Approximate values from a learned model for materials that may not exist (not calculations).

[ML-r2SCAN+rVV10 with HSE06 band edges] Pm-3m Ca3PN(100) on Cmc21 Rb2Se3(010): valence band lineup (Ca3PN measured from Rb2Se3) = 1.33 eV
[ML-r2SCAN] Ca2GaAlO5 in Cmc21, neutral O vacancy, O-rich: defect formation energy = 5.29 eV
[ML-r2SCAN] a-HfO2 with an AuNb overlayer (remark: a learned potential made the glass): work of adhesion W_ad for rigid separation = 1.44 J/m²
[ML-r2SCAN] Sn2Mg2Y in P4/mmm, #123: plasma energy = 4.70 eV
[ML-r2SCAN] Pt3Si on diamond(110): interface energy per unit area = 3.97 J/m²
[ML-r2SCAN+rVV10] tetragonal Sn(101) on top of orthorhombic NaMgF3(010), lattice match 2 (remark: this method failed a lab check): interfacial work of separation = 0.33 J/m²
[ML-r2SCAN+rVV10] GaZrFrCl2F6 in R-3m, #166: m_h = 7.4 m₀
[ML-r2SCAN] Al2GaZnSr in I4mm, #107: bulk modulus B = 62 GPa
[ML-r2SCAN+U] NbCuScBaO6 in P1, #1 (remark: without LO-TO splitting): top zone-centre optical mode = 798 cm⁻¹
[ML-r2SCAN] a-ZrO2 with a TaZr overlayer (remark: a learned potential made the glass): work of adhesion W_ad for rigid separation = 3.96 J/m²
[ML-HSE06] Be3P2 (beryllium phosphide) in P63mc, #186: predicted E_gap = 1.11 eV
[ML-r2SCAN, quasi-harmonic to first order] NiHf2Si in Amm2, #38: r2SCAN-calculated average linear thermal expansivity at room temperature = 8.1 ppm/°C
[ML-r2SCAN] Al3RhTi2YSi2 in Amm2, #38: bulk modulus B = 131 GPa
[ML-r2SCAN] Fe3NiP16Rh12 in Cmm2, #35: shear modulus G = 86 GPa
[ML-r2SCAN+rVV10] amorphous Si0.58Y0.42O1.79 (remark: a learned potential made the glass): mass density = 3.66 g/cm^3
[ML-r2SCAN] Al9As3SeS10 in C2/c, #15, (010) slab: E_surf = 0.52 J/m²
[ML-r2SCAN] V2Mg2Sm18Se3O40 in R-3, #148: static dielectric constant κ = 21.6
[ML-HSE06] amorphous As47Ge17S36 (remark: a learned potential made the glass): predicted band gap (tail states excluded) = 2.07 eV
[ML-r2SCAN+rVV10 with HSE06 band edges] Cs2Te3 in Cmc21, #36, nitrogen substituting for tellurium, in the growth limit that most favours this defect (remark: further charges may be stable): defect formation energy at mid-gap = 3.84 eV
[ML-r2SCAN] Pt on a Ga2AsSb(110) substrate: interface energy per unit area = -1.27 J/m²
[an ML model of an optimally tuned hybrid with spin-orbit coupling] PbZr4(PO4)6 in R-3: predicted E_gap = 7.57 eV
[ML-HSE06] GaInAg2Te4 in I-42m, #121, (102) slab, from the bulk band edges: ionization potential (IP) = 5.36 eV
[ML-r2SCAN] amorphous Sn0.46In0.22Ta0.16Al0.16O1.89 (remark: a learned potential made the glass): dielectric constant κ (static) = 14.8
[ML-HSE06] Rb2TlPaF8 in I-4m2: predicted E_gap = 5.00 eV
[ML-r2SCAN] amorphous SiO2–HfO2 dielectric stack incorporating a layer of Pr–Zr–O with cation fractions of 75% Pr and 25% Zr (remark: a learned potential made the glass; this method failed a lab check; the HfO2 is largely crystalline): threshold voltage shift = -0.493 V
[ML-r2SCAN with HSE06's shift] amorphous Si59Al22B19 oxynitride with 30% N (remark: a learned potential made the glass; this method failed a lab check): predicted Tauc bandgap E_g = 5.57 eV
[ML-r2SCAN] YCuSrSe3 in Cmcm, #63: bulk modulus B = 50.6 GPa
[ML-r2SCAN with HSE06 band edges] MgGe2O5 in P-1, #2, nitrogen substituting for oxygen (remark: further charges may be stable): E(0/+1) - E_VBM = 1.70 eV
[an ML model of the study of adsorption in HSE06+D4 (starting from r2SCAN's structures)] Cu7Sr6O16 in I-43d, #220, (100) slab: oxygen adsorption energy E_ads at the HSE06-D4 level = 2.53 eV
[ML-r2SCAN+rVV10] amorphous Al0.58Si0.42OxNy (N/(N+O) = 0.62) (remark: a learned potential made the glass): mass density = 3.04 g/cm^3
[ML-r2SCAN+rVV10 with HSE06 band edges] R-3 CaSnF6(01-12) on P-4m2 AlGaAs2(112) [zincblende (110)]: valence band lineup (CaSnF6 measured from AlGaAs2) = -6.39 eV
[ML-r2SCAN+rVV10] Rh5Ag2In5ZnAl in Amm2, #38: bulk modulus B = 144 GPa